## BaTiF6 (11-20)/GaN (0001) (P6_3/mmc)
ML-r2SCAN+rVV10 with HSE06 band edges results
valence band offset (BaTiF6 relative to GaN): -4.9 eV